Neither calculated nor measured, every value below is a machine-learned model's estimate of what the named method would find. Some random noise has been added.

[estimated r2SCAN] The bulk-to-interface segregation energy for a single Be atom replacing Si at the interface of PdSn4 (relaxed from COD 1536196) on Si(110) (remark: an idealized interface) is -1.05 eV.
System: the P_Si substitutional defect at the plane of contact between Bi and Si(001) (remark: an idealized interface); functional: estimated r2SCAN; best-site segregation energy (interface minus semiconductor interior): -0.9 eV.
With the estimated r2SCAN functional, the segregation energy (dopant energy at the best interface site minus that inside the semiconductor) for Ga substituting for Ge at the interface of Ge(111) with an overlayer of In (remark: an idealized interface) works out to 0.12 eV.
Estimated r2SCAN | interstitial W at the interface between amorphous HfTiO4 and Si(001) (remark: an idealized interface; a learned potential made the glass) | best-site segregation energy (interface minus semiconductor interior) | 0.15 eV
For the Mo_i defect at the buried interface of Rh2Ge-covered SiGe(001) (remark: an idealized interface), the dopant segregation energy at the estimated r2SCAN level of theory is -2.1 eV.
Estimated r2SCAN predicts the interfacial segregation energy (energy at the preferred interface site, taking the semiconductor interior as zero) for the S_i defect at the junction of YGa2 and Si(001) (remark: an idealized interface) to be -4.37 eV.
For one Be atom in place of a host Si atom in the interfacial region of YAs/SiGe(001) (remark: an idealized interface), we find the estimated r2SCAN segregation energy (energy change on moving the dopant from inside the semiconductor to its most stable interface site) to be -2.11 eV.
The estimated r2SCAN number for the bulk-to-interface transfer energy (dopant energy at the best interface site minus that in the semiconductor) of S at a site normally held by Si placed at the alpha-FeSi2 (tetragonal)-on-SiGe(001) interface (remark: an idealized interface) is -1.74 eV.
If you need the segregation energy for Cl at an interstitial site at the junction of Mg (hcp) and Si(111) (remark: an idealized interface), estimated r2SCAN gives -4.90 eV.
Entry for an interface between NbB2 and Si(110) containing one C atom in place of a host Si atom (remark: an idealized interface): estimated r2SCAN segregation energy per dopant atom = -1.1 eV.
The dopant segregation energy for an interstitial Sc atom located at the Si(001)/Ta2Co boundary (remark: an idealized interface), according to estimated r2SCAN, is -2.5 eV.
Turning to an interface between amorphous Al2O3 and Si(001) containing Ga at a site normally held by Si (remark: an idealized interface; a learned potential made the glass), the estimated r2SCAN segregation energy (best interface site versus semiconductor bulk, negative values favour pile-up) amounts to about -0.17 eV.
